Calculated results with some random noise added

According to approximate DFT-HSE06, an Oᵢ-Mo_{In} pair in bixbyite indium oxide has a (+/0) CTL above the VBM of 2.01 eV.
At the approximate DFT-HSE06 level, a Zn_{Ga}-Be_{Ga} pair in β-gallium oxide (remark: the host may rearrange around Be_Ga–Zn_Ga(+2); the host may rearrange around Be_Ga–Zn_Ga(+1)) shows a (2+/+) CTL above the VBM of 0.36 eV.